Estimated by a model fitted to DFT

Within estimated hybrid DFT (HSE06), the complex formed by O in an interstitial position and a N substitutional (O_i–N_C) in diamond (C) (remark: shallow levels aren't counted) is found to have a transition level below conduction band (+1/-1) of 3.04 eV.
Within ML-predicted hybrid DFT (HSE06), Sc on Si's site next to Sr on Si's site in alpha-quartz SiO2 in P3221 (remark: shallow levels aren't counted) is found to have a transition level below conduction band (0/-1) of 5.64 eV.
Within estimated hybrid DFT (HSE06), the complex formed by C in an interstitial position and O substituting for N (C_i–O_N) in GaN (remark: shallow levels aren't counted) is found to have a transition level below conduction band (+3/+2) of 2.84 eV.
The complex formed by Sc substituting for Al and Ga substituting for Al (Sc_Al–Ga_Al) in alpha-Al2O3 in R-3c, no. 167 was studied in ML-predicted hybrid DFT (HSE06) (remark: shallow levels aren't counted), where its transition level below conduction band (0/-2) equals 0.89 eV.
The complex formed by Li in an interstitial position and Fe in an interstitial position (Li_i–Fe_i) in wurtzite BeO was studied in surrogate hybrid DFT (HSE06) (remark: shallow levels aren't counted), where its transition level below conduction band (+2/+1) equals 4.87 eV.
Within ML-hybrid DFT (HSE06), As on C's site next to interstitial Co in 3C-SiC in F-43m (remark: shallow levels aren't counted) is found to have a transition level below conduction band (+2/+1) of 0.07 eV.
The complex formed by Ga substituting for Si and B substituting for Si (Ga_Si–B_Si) in sinoite (N2OSi2) was studied in ML-hybrid DFT (HSE06) (remark: shallow levels aren't counted), where its transition level below conduction band (0/-1) equals 5.43 eV.
The complex formed by Y substituting for Si and Mg substituting for Zr (Y_Si–Mg_Zr) in zircon-type O4SiZr was studied in ML-hybrid DFT (HSE06) (remark: shallow levels aren't counted), where its transition level below conduction band (+2/+1) equals 6.39 eV.
Within surrogate hybrid DFT (HSE06), the complex formed by H in an interstitial position and Zr substituting for Hf (H_i–Zr_Hf) in monoclinic HfO2 (remark: shallow levels aren't counted) is found to have a transition level below conduction band (+1/-1) of 1.69 eV.
Within estimated hybrid DFT (HSE06), the complex formed by Se substituting for O and Nb substituting for Zr (Se_O–Nb_Zr) in monoclinic O2Zr in P21/c, no. 14 (remark: shallow levels aren't counted) is found to have a transition level below conduction band (-1/-2) of 0 eV.
Within estimated hybrid DFT (HSE06), the complex formed by Sn substituting for Mg and B substituting for Mg (Sn_Mg–B_Mg) in MgO (remark: shallow levels aren't counted) is found to have a transition level below conduction band (+1/0) of 0.92 eV.